Estimates, from a fitted model

# ML-estimated c lattice parameter [Å]; ML-estimated Debye temperature [K]; ML-estimated highest phonon frequency [meV]
In0.539Nb3Te3.88Sn0.12 (No. 176) 7.71, 215, 33
Sr2Cu3(SeCd)2 (No. 139) 13.71, 232, 24
Nb5.82Ni7.18 (R-3m) 16.83, 387, 42
Al3Lu3NiSi2 (No. 189) 4.061, 362, 45
CaPtCd (No. 189) 4.151, 209, 24
Dy2Sn5Ru3 (No. 128) 6.25, 269, 29
Mn2AlSbO6 (No. 146) 13.02, 574, 91
Nb1.07S1.99Se0.01 (No. 160) 18.61, 304, 51
LaGe3Sb (No. 107) 10.79, 262, 28
Co0.269Mn2.421Fe0.62Ge (No. 194) 6.13, 398, 40
Fe0.56Mn0.44Pt (No. 123) 4.053, 307, 29
Cr2GaC0.5Al0.5 (No. 194) 13.39, 480, 72
Nb2SeN (No. 194) 11.45, 375, 70
Mn0.81Fe0.19Sb2O4 (No. 135) 6.74, 256, 89
Ti0.9Ge0.1S2 (No. 164) 7.72, 331, 49
SnBr4O12 (P42/n) 7.80, 233, 110
LaB2Si2 (No. 127) 6.11, 542, 92
Cr4Ga17Rh (No. 160) 11.05, 325, 39
PrGaH6 (No. 166) 12.29, 396, 220
Sr9Cu7Cl2O15 (No. 191) 10.97, 378, 78
YZn2Er2Se2O4 (No. 139) 20.99, 311, 71
V2As0.36S0.64C (No. 194) 13.12, 569, 80
O0.1Pr0.98Sb0.81Te1.11 (No. 129) 11.25, 216, 28
Cs3NaBe2F8 (No. 164) 9.30, 231, 96
BaCdFe4O8 (No. 162) 9.72, 373, 98
RbNaGe2Pd (No. 164) 8.67, 191, 43
LaSn2.57In0.43 (No. 194) 13.63, 200, 20
Pd3PO4F (P63mc) 6.14, 288, 140